Estimated by a model fitted to DFT

1. 3C-SiC in F$\bar{4}$3m, #216, Sn incorporated on the C sublattice complexed with O incorporated on the C sublattice (SnC–OC): estimated HSE (remark: shallow levels aren't counted) transition level above valence band (+1/0) 1.67 eV
2. monoclinic HfO$_{2}$ in P2$_{1}$/c, #14, Te–vacancy pair moving on the O sublattice, charge state 0: surrogate HSE migration barrier 3.34 eV